# Approximate values from a learned model

ZnxCd1−xS (x = 0.5)/HgxZn1−xS (x = 0.5) interface, strained to Ge (110); ML-HSE06 with spin–orbit coupling; predicted bandgap of Hg0.5Zn0.5S: 1.55 eV
ScHfSn2 in P4/mmm; ML-DFT (r2SCAN); ε_2 at 2 eV excluding the intraband (Drude) term: 18.3
orthorhombic Ba3GdH9 in Pmma; ML-DD-r2SCANH with spin-orbit coupling; DD-r2SCANH minimum direct gap minus fundamental gap: 0.068 eV
Ca3AgZn3 in C2/m; ML-DFT (r2SCAN); solar absorptance α_s (opaque): 26.3 %